Machine-learning estimates, not calculations

Crystal & Method & Remark & Interface separation energy [J/m^2] \\
\hline
Fd-3m SrPd2(100) on Cmcm InBr(010) & estimated r²SCAN+rVV10 & this method failed a lab check: work of separation & 1.5 \\
BaAg$_{5}$(10-10) (P6/mmm) on an YP(100) (Fm-3m) substrate & estimated r²SCAN+rVV10 & - & 1.1 \\
Cmcm HfTe5(010) on I222 Ag2BaSnS4(010) & estimated r²SCAN+rVV10 & this method failed a lab check: work of separation & 0.2 \\
PtTe$_{2}$(0001) (P-3m1) on a KDyS$_{2}$(0001) (R-3m) substrate & estimated r²SCAN+rVV10 & this method failed a lab check: work of separation & 0.3 \\